# Learned estimates of DFT results (not simulated directly)

a-(ZrO<sub>2</sub>)<sub>0.48</sub>(HfO<sub>2</sub>)<sub>0.3</sub>(TiO<sub>2</sub>)<sub>0.22</sub>
functional: ML-r²SCAN+rVV10
remark: a learned potential made the glass
modulus of elasticity in tension: 139 GPa

Li2ZnF4 in Cmmm
functional: ML-r2SCAN
remark: without LO-TO splitting
highest Γ-point phonon frequency: 496 1/cm

Ru(10-11)–monolayer WSe<sub>2</sub> interface
functional: ML-r²SCAN+rVV10
unrelaxed work of adhesion: 1.33 J m⁻²

BaNiO2 in Cmcm, point defect N_{O}, at the chemical potential limit most favorable to the defect
functional: ML-r²SCAN with HSE06 band edges
remark: further charges may be stable
formation energy with the Fermi level at midgap: 1.83 eV

orthorhombic AlO<sub>7</sub>SbY<sub>2</sub> in Imma, orthorhombic
functional: ML-r2SCAN
remark: without LO-TO splitting
highest Γ-point phonon frequency: 809 1/cm

cubic aluminum titanium oxide (Al<sub>3</sub>TiO<sub>4</sub>) in Pm-3m, cubic, vacancy-mediated O self-diffusion, path: the easiest
functional: ML-r²SCAN on a learned potential's paths
diffusion barrier: 1.64 eV

(10-10)-oriented hexagonal La-Zr-Al compound La<sub>2</sub>ZrAl<sub>3</sub> surface in P6<sub>3</sub>/mmc, hexagonal
functional: ML-r2SCAN
surface energy γ: 1.11 J m⁻²

orthorhombic strontium titanium oxide (SrTiO<sub>3</sub>) in Amm2, orthorhombic, (100) surface plane, from the bulk band edges
functional: ML-HSE06
ionisation energy: 6.02 eV

PtSi(101) [Pnma] grown on Ca<sub>2</sub>Ta<sub>2</sub>O<sub>7</sub>(100) [Fd-3m]
functional: ML-r²SCAN+rVV10
remark: this method failed a lab check
ideal work of separation (W<sub>sep</sub>): 1.19 J m⁻²

Pnma PdSi(011) on R-3m KLaO2(0001)
functional: ML-r²SCAN+rVV10
remark: this method failed a lab check
ideal work of separation (W<sub>sep</sub>): 0.44 J m⁻²

Na3AgWSe5 in P-1
functional: ML-HSE06
high-frequency dielectric constant: 5.84

cubic Li-Dy-Sn compound LiDy<sub>2</sub>Sn in Fm-3m, cubic
functional: ML-r2SCAN
room-temperature resistivity: 58 μΩ cm

triclinic sodium carbide (NaC<sub>4</sub>) in P-1, triclinic
functional: ML-r2SCAN
mean linear CTE at room temperature: 21.9 ×10⁻⁶ K⁻¹

monoclinic tantalum iridium palladium carbide (Ta<sub>21</sub>Ir<sub>7</sub>Pd<sub>6</sub>C<sub>8</sub>) in C2/m, monoclinic, (20-1) surface plane
functional: ML-r2SCAN
vacuum work function: 4.42 eV

orthorhombic chromium tin telluride (CrSnTe<sub>4</sub>) in Cmc2<sub>1</sub>, orthorhombic
functional: ML-vdW-DF3-opt2
predicted band gap: 0.00 eV

interface between Hf<sub>3</sub>Sb and ZrO<sub>2</sub>, interfacial oxygen 2 nm⁻²
functional: ML-r2SCAN
remark: a learned potential made the glass; this method failed a lab check
WF_eff: 3.60 eV